Approximate values from a learned model for possibly hypothetical materials:

crystal	space group	method	states at the Fermi level [per eV per atom]
Sc3Pd2AgZn3	P-62m, #189	ML-DFT-r2SCAN	0.705